# Neural-network predictions for possibly hypothetical materials (not first-principles results)

ML-r²SCAN run on body-centered cubic Ti, calcium dissolved at low concentration finished: enthalpy of solution from the pure element = 2.04 eV
ML-r²SCAN run on bcc Mo, phosphorus dissolved at low concentration finished: enthalpy of solution from the pure element = -0.04 eV